Surrogate-model predictions

| compound | system | theory | E_bind (> 0 is attractive) for B_C′ + Br_Si•• → (B_C–Br_Si)• [eV] |
|---|---|---|---|
| 3C-silicon carbide | defect pair of C-site B and Si-site Br | estimated HSE06 | 2.28 |